Machine-learning estimates, not calculations

Calculations on a complex of a P-on-Al substitution and a Li interstitial defect (P_Al–Liᵢ) in alpha-Al₂O₃ with ML-estimated hybrid DFT (HSE06) (remark: shallow levels aren't counted) yield a transition level above valence band (-3/-5) of 8.1 eV.
Calculations on a complex of a Ba-on-Hf substitution and a Na-on-Hf substitution (BaHf–NaHf) in baddeleyite-type HfO₂ with estimated hybrid DFT (HSE06) (remark: shallow levels aren't counted) yield a transition level above valence band (-1/-3) of 1.89 eV.